# Estimates from a network trained on simulations for known or invented materials (not calculations)

Q: What does ML-DFT (r2SCAN) give for MgEuGe (Pnma, No. 62)?
A: The minimum plasma energy ħω_p is 0.99 eV.

Q: What does ML-DFT (r2SCAN) give for InIr6 (R-3, No. 148)?
A: The minimum plasma energy ħω_p is 4.02 eV.

Q: What does ML-DFT (r2SCAN) give for Mg2AuPt (P-3m1, No. 164)?
A: The minimum plasma energy ħω_p is 6.63 eV.

Task: estimate the ML-DFT (r2SCAN) result for PtFeTi2 (Ama2, No. 40).
Answer: minimum plasma energy ħω_p 2.68 eV

Q: What does ML-DFT (r2SCAN) give for Hf7P3 (R-3, No. 148)?
A: The minimum plasma energy ħω_p is 1.81 eV.

Q: What does ML-DFT (r2SCAN) give for Ag4Au (R-3m, No. 166)?
A: The minimum plasma energy ħω_p is 8.14 eV.

Task: estimate the ML-DFT (r2SCAN) result for Rh5Ir2Co4Zn5La6 (Cm, No. 8).
Answer: minimum plasma energy ħω_p 1.77 eV

Q: What does ML-DFT (r2SCAN) give for SnGa2Hf2 (P4/mbm, No. 127)?
A: The minimum plasma energy ħω_p is 2.41 eV.

Q: What does ML-DFT (r2SCAN) give for PbTi4AsN2 (P-6m2, No. 187)?
A: The minimum plasma energy ħω_p is 2.54 eV.

Task: estimate the ML-DFT (r2SCAN) result for Mo5FGa2 (P-4m2, No. 115).
Answer: minimum plasma energy ħω_p 3.23 eV

Q: What does ML-DFT (r2SCAN) give for Zn2Au3In4 (C2/m, No. 12)?
A: The minimum plasma energy ħω_p is 5.94 eV.

Q: What does ML-r2SCAN+U give for PdCuO2 (R-3m, No. 166)?
A: The minimum plasma energy ħω_p is 1.43 eV.

Task: estimate the ML-DFT (r2SCAN) result for Y12Cu18BiP2 (P63mc).
Answer: minimum plasma energy ħω_p 1.57 eV

Q: What does ML-DFT (r2SCAN) give for Cr2Zr (I41/amd, No. 141)?
A: The minimum plasma energy ħω_p is 1.90 eV.

Q: What does ML-DFT (r2SCAN) give for Zn5PdIn2 (Cmcm, No. 63)?
A: The minimum plasma energy ħω_p is 5.02 eV.

Task: estimate the ML-DFT (r2SCAN) result for RhPtYMg (P4mm, No. 99).
Answer: minimum plasma energy ħω_p 3.10 eV

Q: What does ML-DFT (r2SCAN) give for Ca5AlTlP4Pd4 (Pmmm)?
A: The minimum plasma energy ħω_p is 0.62 eV.

Q: What does ML-DFT (r2SCAN) give for Ti4Pd3Nb4 (Immm)?
A: The minimum plasma energy ħω_p is 2.58 eV.

Q: What does ML-DFT (r2SCAN) give for Sn4Ni3Sc4 (R3, No. 146)?
A: The minimum plasma energy ħω_p is 2.10 eV.

Task: estimate the ML-DFT (r2SCAN) result for Ga2MnTi2 (P4/mbm, No. 127).
Answer: minimum plasma energy ħω_p 2.54 eV

Q: What does ML-DFT (r2SCAN) give for Ba4Mg3ZnN4 (Amm2)?
A: The minimum plasma energy ħω_p is 0.76 eV.

Task: estimate the ML-DFT (r2SCAN) result for La6MgCu12Ge9Au2 (P-4m2, No. 115).
Answer: minimum plasma energy ħω_p 2.51 eV

Task: estimate the ML-DFT (r2SCAN) result for Ru3Fe10Ga7Yb (R3m, No. 160).
Answer: minimum plasma energy ħω_p 2.19 eV

Q: What does ML-DFT (r2SCAN) give for Y5Si3 (P4/mmm, No. 123)?
A: The minimum plasma energy ħω_p is 1.49 eV.

Q: What does ML-DFT (r2SCAN) give for SnAl5Sr3Ba2 (P-6m2, No. 187)?
A: The minimum plasma energy ħω_p is 1.90 eV.

Q: What does ML-DFT (r2SCAN) give for Ca3RhAg2In3 (P-62m)?
A: The minimum plasma energy ħω_p is 3.66 eV.

Task: estimate the ML-DFT (r2SCAN) result for Y3Ta4Si4 (Immm).
Answer: minimum plasma energy ħω_p 1.91 eV

Q: What does ML-r2SCAN+rVV10 give for BiSbAs (Cm)?
A: The minimum plasma energy ħω_p is 1.07 eV.

Task: estimate the ML-DFT (r2SCAN) result for GaCa2 (P-62m, No. 189).
Answer: minimum plasma energy ħω_p 1.41 eV

Q: What does ML-DFT (r2SCAN) give for BiAl2Ca6 (Immm, No. 71)?
A: The minimum plasma energy ħω_p is 1.49 eV.

Q: What does ML-DFT (r2SCAN) give for TiMg2Ca (Cmcm, No. 63)?
A: The minimum plasma energy ħω_p is 1.85 eV.

Q: What does ML-DFT (r2SCAN) give for PtFe2W (I-4m2, No. 119)?
A: The minimum plasma energy ħω_p is 3.74 eV.